formula; symmetry; case; functional; remark; result
ZnHf2O5; No. 63; (110) surface; ML-r²SCAN; -; ionization potential (IP) 6.70 eV
NaInS2; No. 166; -; ML-r²SCAN; -; εs 13.7
CoF2(100) [P4_2/mnm] on BAs(100) [F-43m]; -; -; ML-r²SCAN+rVV10; this method failed a lab check; work of separation 1.30 J/m²
W3Te2Se4; No. 8; (101) surface; ML-r²SCAN; -; ionization potential (IP) 4.99 eV